Estimated by a model fitted to DFT

We ran surrogate r2SCAN+rVV10 on Pm-3m ZrIr3(111) on P42/mnm TiO2(101) (remark: this method failed a lab check: work of separation) and found that its work per unit area to separate the interface into two free surfaces is 2.09 J/m². We ran surrogate r2SCAN+rVV10 on TiRu(110) (Pm3̄m) grown on MgRh₂O₄(110) (Fd3̄m) (remark: this method failed a lab check: work of separation) and found that its work per unit area to separate the interface into two free surfaces is 4.81 J/m². We ran surrogate r2SCAN+rVV10 on neodymium(0001) (P6₃/mmc) grown on Sr₄As₂O(001) (I4/mmm) (remark: this method failed a lab check: work of separation) and found that its work per unit area to separate the interface into two free surfaces is 0.84 J/m². When silver chloride (110) (Fm3̄m) grown on CaIn₂P₂(0001) (P6₃/mmc) is calculated with surrogate r2SCAN+rVV10, the work per unit area to separate the interface into two free surfaces is 1.17 J/m². We ran surrogate r2SCAN+rVV10 on Nb₃S₄(101̄0) (P6₃/m) grown on pentavanadium trisilicide (101) (I4/mcm) and found that its work per unit area to separate the interface into two free surfaces is 2.62 J/m². When Al(001) on YSi(010) (CrB structure) is calculated with surrogate r2SCAN+rVV10 (remark: this method has passed no lab check, and failed one on pairs that react), the reversible work per unit area to separate the interface into two free surfaces is 1.81 J/m². We ran surrogate r2SCAN+rVV10 on lead titanate (110) (Pm3̄m) grown on silica(100) (P4₁2₁2) and found that its work per unit area to separate the interface into two free surfaces is 2.75 J/m². When Mn₂Au(103) (I4/mmm) grown on ScRh₃(110) (Pm3̄m) is calculated with surrogate r2SCAN+rVV10, the work per unit area to separate the interface into two free surfaces is 3.66 J/m².